Machine-learning estimates, not calculations

Q: What does ML-r²SCAN+rVV10 give for P6/mmm YSi2(10-10) on Cmcm ZrSi2(010)?
A: The work of separation is 2.79 J m-2.

Task: estimate the ML-r²SCAN+rVV10 result for Sr(111) bonded to polar orthorhombic hafnia-type HfO$_2$(100) (remark: this method failed a lab check: a work of adhesion's change between two substrates).
Answer: work of separation 1.36 J m-2

Q: What does ML-r²SCAN+rVV10 give for the Cs(110) [Im-3m]/SrF$_2$(111) [Fm-3m] interface (remark: this method failed a lab check: work of separation)?
A: The work of separation is 0.22 J m-2.

Task: estimate the ML-r²SCAN+rVV10 result for CuPd(110) on N-ended Ti3AlN(111) (antiperovskite structure) (remark: this method has passed no lab check, and failed one on pairs that react).
Answer: work of separation 3.13 J m-2

Task: estimate the ML-r²SCAN+rVV10 result for P63/mmc CuScO2(11-20) on Fm-3m NaCl(100).
Answer: work of separation 0.68 J m-2

Q: What does ML-r²SCAN+rVV10 give for the InN(11-20) [P6$_3$mc]/Ge$_2$ON$_2$(110) [Cmc2$_1$] interface?
A: The work of separation is 1.62 J m-2.

Task: estimate the ML-r²SCAN+rVV10 result for CoAl(110) on Bi2O3(−101) (bismite structure) (remark: this method failed a lab check: a work of adhesion's change between two substrates).
Answer: work of separation 1.46 J m-2

Task: estimate the ML-r²SCAN+rVV10 result for the SnF$_3$(100) [Fm-3m]/Rb$_2$CaH$_4$(001) [I4/mmm] interface.
Answer: work of separation 0.88 J m-2

Task: estimate the ML-r²SCAN+rVV10 result for the HfMo$_2$(110) [Fd-3m]/Ta$_2$N(10-10) [P-31m] interface.
Answer: work of separation 4.6 J m-2

Task: estimate the ML-r²SCAN+rVV10 result for Cmc21 MoP2(010) on C2/c LaNbO4(110) (remark: this method failed a lab check: work of separation).
Answer: work of separation 0.75 J m-2

Q: What does ML-r²SCAN+rVV10 give for the MgAg(100) [Pm-3m]/NbRu(110) [P4/mmm] interface?
A: The work of separation is 2.82 J m-2.

Q: What does ML-r²SCAN+rVV10 give for the TmMg(100) [Pm-3m]/Cu$_3$Au(111) [Pm-3m] interface?
A: The work of separation is 2.95 J m-2.

Task: estimate the ML-r²SCAN+rVV10 result for the AgGaSe$_2$(101) [I-42d]/Cu$_2$HgSiTe$_4$(001) [I-42m] interface.
Answer: work of separation 0.46 J m-2

Q: What does ML-r²SCAN+rVV10 give for P-3m1 Ni2In3(0001) on Fddd TiGe2(010)?
A: The work of separation is 1.94 J m-2.

Q: What does ML-r²SCAN+rVV10 give for the VP(10-10) [P6$_3$/mmc]/NaCl(100) [Fm-3m] interface (remark: this method failed a lab check: work of separation)?
A: The work of separation is 0.21 J m-2.

Task: estimate the ML-r²SCAN+rVV10 result for the YPd$_3$(111) [Pm-3m]/NaBiO$_3$(0001) [R-3] interface (remark: this method failed a lab check: work of separation).
Answer: work of separation 2.81 J m-2